Machine-learned estimates follow: all values approximate what the named method would give, and none is a calculation or measurement. Some random noise has been added.

For the Re_Si–Mnᵢ center in zinc-blende SiGe (ordered alloy phase), we find the surrogate HSE06 Eb (neutral defects, positive if bound) to be 1.87 eV.
Using surrogate HSE06, we find that the association energy (neutral defects, energy cost of separating the pair) for a pair made of Ru at an interstitial site and Cr at an interstitial site in 2H-tungsten diselenide is 0.7 eV.
Our surrogate r2SCAN estimate of the relaxed work of separation (impurity left on the energetically preferred surface) for a layer of Pt (111) on a substrate of O-terminated PtCoO<sub>2</sub> (0001) (delafossite type) with sulfur at a dose of 4.2e14 cm^-2 sandwiched between them (remark: not checked against measurements) is about 0.08 J/m².
The surrogate HSE06 value of the binding energy (positive if they attract) (between neutral defects) for the complex formed by a substitutional beryllium impurity at the boron site and the scandium interstitial in zinc-blende boron arsenide is 2.7 eV.
For the E_bind (neutral pair from neutral constituents, positive = bound) for a vanadium substitutional next to a Se substitutional in diamond-cubic germanium, the surrogate HSE06 value is about 1.9 eV.
